# A fitted model's guesses for known or invented materials

- Mg₃₀CoCrO₃₂ [#123]: ML-r2SCAN+U separation between the lowest conduction band and the next one of the same spin 0.31 eV
- Eu₂HoAsO₆ [#14]: ML-r²SCAN separation between the lowest conduction band and the next one of the same spin 0.22 eV